These calculated values have been blurred a little, so none is exact

Task: estimate the approximate HSE result for the C–Ti complex (C(O)–Ti(Hf)) in ferroelectric orthorhombic HfO2 (remark: the host may rearrange around C_O–Ti_Hf(+6); C_O–Ti_Hf(+6) may not be converged; the host may rearrange around C_O–Ti_Hf(+4)).
Answer: (6+/4+) transition level above the valence band 1.85 eV